{"compound": "monoclinic BiSnS2F", "space_group": "C2", "method": "ML-r²SCAN+rVV10", "hole effective mass along [001] [m0]": 0.59}
{"compound": "Na3La3ZrO8", "space_group": "R-3m", "method": "ML-r2SCAN", "hole effective mass along [001] [m0]": 6.3}
{"compound": "tetragonal EuNaRb2F6", "space_group": "I4/m", "method": "ML-r2SCAN", "hole effective mass along [001] [m0]": 24.7}
{"compound": "orthorhombic SnRhNaO4", "space_group": "Imma", "method": "ML-r2SCAN", "hole effective mass along [001] [m0]": 4.0}
{"compound": "orthorhombic Li8SiSn7Se9S4", "space_group": "Pmn2_1", "method": "ML-r2SCAN", "hole effective mass along [001] [m0]": 0.77}
{"compound": "tetragonal MoK3O4Cl", "space_group": "P4/nmm", "method": "ML-r2SCAN", "hole effective mass along [001] [m0]": 10.9}
{"compound": "rhombohedral PtSeO", "space_group": "R-3m", "method": "ML-r²SCAN+rVV10", "hole effective mass along [001] [m0]": 1.33}
{"compound": "monoclinic C10H12N4O3", "space_group": "P2_1", "method": "ML-r2SCAN", "hole effective mass along [001] [m0]": 6.5}
{"compound": "trigonal BiZnSrH", "space_group": "P3m1", "method": "ML-r2SCAN", "hole effective mass along [001] [m0]": 1.78}
{"compound": "Cu2MgZrO4", "space_group": "Pbcm", "method": "ML-r2SCAN", "hole effective mass along [001] [m0]": 8.6}
{"compound": "rhombohedral TlGdS2O8", "space_group": "R-3", "method": "ML-r2SCAN", "hole effective mass along [001] [m0]": 6.1}
{"compound": "orthorhombic ZrNBr", "space_group": "Pmmn", "method": "ML-r²SCAN+rVV10", "hole effective mass along [001] [m0]": 3.7}
{"compound": "orthorhombic RbGaPO4F", "space_group": "Pna2_1", "method": "ML-r2SCAN", "hole effective mass along [001] [m0]": 13.6}
{"compound": "orthorhombic InSr3P3", "space_group": "Pnma", "method": "ML-r²SCAN+rVV10", "hole effective mass along [001] [m0]": 1.07}
{"compound": "NaTlPtF6", "space_group": "P-31c", "method": "ML-r2SCAN", "hole effective mass along [001] [m0]": 1.57}
{"compound": "orthorhombic InScCa2S5", "space_group": "Cmc2_1", "method": "ML-r²SCAN+rVV10", "hole effective mass along [001] [m0]": 1.06}
{"compound": "rhombohedral KSc3Cr2S14H6", "space_group": "R-3m", "method": "ML-r2SCAN", "hole effective mass along [001] [m0]": 9.5}
{"compound": "rhombohedral CaSrSbI", "space_group": "R3m", "method": "ML-r²SCAN+rVV10", "hole effective mass along [001] [m0]": 1.99}
{"compound": "trigonal ZrCsLiF6", "space_group": "P-31c", "method": "ML-r2SCAN", "hole effective mass along [001] [m0]": 16.4}
{"compound": "CsLiMgH4", "space_group": "I4/mmm", "method": "ML-r2SCAN", "hole effective mass along [001] [m0]": 2.00}
{"compound": "monoclinic Ag2Sr2O3", "space_group": "C2/m", "method": "ML-r2SCAN", "hole effective mass along [001] [m0]": 3.3}
{"compound": "tetragonal GeF4", "space_group": "I4/mmm", "method": "ML-r²SCAN+rVV10", "hole effective mass along [001] [m0]": 4.0}
{"compound": "rhombohedral OsBa3LiO6", "space_group": "R-3c", "method": "ML-r2SCAN", "hole effective mass along [001] [m0]": 11.0}
{"compound": "tetragonal NbAg2LiSe4", "space_group": "P-42m", "method": "ML-r²SCAN+rVV10", "hole effective mass along [001] [m0]": 0.91}
{"compound": "rhombohedral VInNa2Cl6", "space_group": "R3", "method": "ML-r²SCAN+U", "hole effective mass along [001] [m0]": 2.11}
{"compound": "orthorhombic GaFrTe2", "space_group": "Immm", "method": "ML-r²SCAN+rVV10", "hole effective mass along [001] [m0]": 1.41}
{"compound": "orthorhombic AlSc3Se6", "space_group": "Cmc2_1", "method": "ML-r2SCAN", "hole effective mass along [001] [m0]": 0.83}
{"compound": "hexagonal GaMnLa3S7", "space_group": "P6_3", "method": "ML-r2SCAN", "hole effective mass along [001] [m0]": 2.95}
{"compound": "triclinic BiAcLiNaF8", "space_group": "P-1", "method": "ML-r2SCAN", "hole effective mass along [001] [m0]": 5.8}
{"compound": "LuZr10Ti14IO49", "space_group": "P-1", "method": "ML-r²SCAN+rVV10", "hole effective mass along [001] [m0]": 5.4}
{"compound": "tetragonal SnSrAs2", "space_group": "I-42d", "method": "ML-r2SCAN", "hole effective mass along [001] [m0]": 0.175}
{"compound": "orthorhombic SnNaLiF6", "space_group": "Pbcn", "method": "ML-r2SCAN", "hole effective mass along [001] [m0]": 23.2}